The numbers that follow are not calculations or measurements: all are machine-learned estimates of what the specified method would give. Some random noise has been added.

For a pair of adjacent defects in cuprite Cu2O comprising Si occupying one O site and Na occupying one Cu site, the surrogate HSE06 defect-pair binding energy (all species neutral, positive for attraction) is -1.1 eV.
With the surrogate HSE06 functional, the pairing energy (isolated neutral defects minus neutral pair, positive if bound) for an extra C atom on the monolayer paired with a single S atom replacing Se at nearest-neighbour distance in monolayer MoSe2 works out to -1.03 eV.
Modelling an interstitial Co atom paired with Ge occupying one La site at nearest-neighbour distance in La2O3 with surrogate HSE06, one finds that the binding energy (energy released when two neutral defects form a neutral pair) is 2.2 eV.
Surrogate HSE06 predicts the pairwise binding energy for interstitial Mn and one Li atom in an interstitial position side by side in Sc2O3 (remark: all defects neutral) to be about 0.3 eV.
Surrogate HSE06 defect-defect binding energy for the V_S defect directly beside substitutional Se on the S site in monolayer WS2 (remark: all defects neutral): about 0.9 eV.
What does surrogate HSE06 give for the pair stabilization energy (energy saved by combining two neutral defects into a neutral complex) of a pair of adjacent defects in θ-Al2O3 comprising the C_i defect and the Pd_Al substitutional defect? 2.73 eV.
As for S occupying one O site paired with one Zr atom in an interstitial position at nearest-neighbour distance in TiO2 (I41/amd), the pair binding energy (neutral charge states, negative if unbound) with surrogate HSE06 comes out at about 0.2 eV.
Property: pair binding energy (neutral charge states, negative if unbound); system: the nearest-neighbour pair of the Pt interstitial and an extra Cr atom between lattice sites in orthorhombic Si2N2O; surrogate HSE06 value: 2.2 eV.
The binding energy obtained with surrogate HSE06 for the first-neighbour pair formed by Ga occupying one Zn site and the Ag interstitial in ZnO (P63mc) (remark: all defects neutral) is about 0.51 eV.
Applied to a defect pair in BAs with Ti at an interstitial site next to S at an interstitial site, surrogate HSE06 gives the neutral-state binding energy as 1.5 eV.
For the defect-pair binding energy for a defect pair in SiC (F-43m) with Mn at a site normally held by Si next to a single Bi atom replacing Si (remark: all defects neutral), the surrogate HSE06 value is about 2.58 eV.
The defect-pair binding energy (all species neutral, positive for attraction) that surrogate HSE06 assigns to W at a site normally held by Ti and the Sc interstitial on neighbouring sites in TiO2 (I41/amd) is 1.53 eV.
Using surrogate HSE06, we find that the defect-pair binding energy (all species neutral, positive for attraction) for B occupying one Zn site and the Fe-on-Ga substitution on neighbouring sites in InGaZnO4 is 0.8 eV.
Note on interstitial Co adjacent to an extra Cu atom between lattice sites in HfSiO4 (I41/amd): neutral-state binding energy with surrogate HSE06 is 0.12 eV.
For the defect-pair binding energy (all species neutral, positive for attraction) of substitutional F on the O site with the Cl_i defect as its nearest neighbour in rutile SnO2, surrogate HSE06 yields 1.88 eV.
The predicted binding energy for the La_Ga substitutional defect in the first coordination shell of the F-on-O substitution in β-Ga2O3 (remark: all defects neutral), using surrogate HSE06, is 0.7 eV.
